{"compound": "ScNi5C2", "space_group": "C2/m", "method": "ML-r2SCAN", "minimum unscreened plasma frequency [eV]": 2.5}
{"compound": "BaMgAgGa2", "space_group": "Imm2", "method": "ML-r2SCAN", "minimum unscreened plasma frequency [eV]": 4.0}
{"compound": "Sc8Ni2Ge", "space_group": "Immm", "method": "ML-r2SCAN", "minimum unscreened plasma frequency [eV]": 1.5}
{"compound": "SeFe2Ir", "space_group": "Cmcm", "method": "ML-r2SCAN", "minimum unscreened plasma frequency [eV]": 1.3}
{"compound": "La3RhSn3", "space_group": "C2/m", "method": "ML-r2SCAN", "minimum unscreened plasma frequency [eV]": 1.5}
{"compound": "Ac2Y3Co8Pt6C4", "space_group": "P4/mmm", "method": "ML-r2SCAN", "minimum unscreened plasma frequency [eV]": 1.4}
{"compound": "NbVPd2", "space_group": "P4/mmm", "method": "ML-r2SCAN", "minimum unscreened plasma frequency [eV]": 4.2}
{"compound": "BaHf10In2CuPt", "space_group": "P4/mmm", "method": "ML-r2SCAN", "minimum unscreened plasma frequency [eV]": 1.4}
{"compound": "SrGa4In2", "space_group": "C2/c", "method": "ML-r2SCAN", "minimum unscreened plasma frequency [eV]": 2.6}
{"compound": "NbRuSi2", "space_group": "Pnma", "method": "ML-r2SCAN", "minimum unscreened plasma frequency [eV]": 2.0}
{"compound": "Sr4PtCu3", "space_group": "Pmm2", "method": "ML-r2SCAN", "minimum unscreened plasma frequency [eV]": 2.6}
{"compound": "Y4NiRh3", "space_group": "P4/mmm", "method": "ML-r2SCAN", "minimum unscreened plasma frequency [eV]": 4.3}
{"compound": "Sc2MgAg3", "space_group": "Fmmm", "method": "ML-r2SCAN", "minimum unscreened plasma frequency [eV]": 3.7}
{"compound": "YCuAu4Ga2", "space_group": "R-3m", "method": "ML-r2SCAN", "minimum unscreened plasma frequency [eV]": 4.1}
{"compound": "CaScSe2", "space_group": "R-3m", "method": "ML-r2SCAN+rVV10", "minimum unscreened plasma frequency [eV]": 3.1}
{"compound": "Hf4Pt2GaSi", "space_group": "P-4m2", "method": "ML-r2SCAN", "minimum unscreened plasma frequency [eV]": 2.3}
{"compound": "LaPtAlGe", "space_group": "I4mm", "method": "ML-r2SCAN", "minimum unscreened plasma frequency [eV]": 3.0}
{"compound": "Tm2Co3Si5", "space_group": "C2/c", "method": "ML-r2SCAN", "minimum unscreened plasma frequency [eV]": 1.8}
{"compound": "Ba2CaInSb", "space_group": "P4/mmm", "method": "ML-r2SCAN+rVV10", "minimum unscreened plasma frequency [eV]": 0.8}
{"compound": "LaCrB4", "space_group": "Pbam", "method": "ML-r2SCAN", "minimum unscreened plasma frequency [eV]": 0.7}
{"compound": "Er6MnBi2", "space_group": "P-62m", "method": "ML-r2SCAN+rVV10", "minimum unscreened plasma frequency [eV]": 1.3}
{"compound": "BaAuIn2Ge", "space_group": "I4mm", "method": "ML-r2SCAN", "minimum unscreened plasma frequency [eV]": 2.8}
{"compound": "YRuGa5", "space_group": "P4/mmm", "method": "ML-r2SCAN", "minimum unscreened plasma frequency [eV]": 4.5}
{"compound": "La12MgIn3", "space_group": "P4/mmm", "method": "ML-r2SCAN", "minimum unscreened plasma frequency [eV]": 2.8}